# A fitted model's guesses for possibly hypothetical materials (not first-principles results)

Within ML-r2SCAN+rVV10, Na2La10PdSe21 (space group Pna21) is found to have a mean electron effective mass of 0.92 m_e.